orthorhombic Al6Rb2Cs4Sb6O27 in Cmc21, No. 36 | ML-DFT-r2SCAN | electron effective mass for density of states calculations: 0.45 m_e
tetragonal Fe2Ca2O3S2 in I4/mmm, No. 139 | ML-DFT-r2SCAN | electron effective mass for density of states calculations: 9.7 m_e
LiWSbO6 in P312 | ML-DFT-r2SCAN | electron effective mass for density of states calculations: 1.13 m_e
orthorhombic CaK2Cl4 in Pbam, No. 55 | ML-r2SCAN+rVV10 | electron effective mass for density of states calculations: 0.46 m_e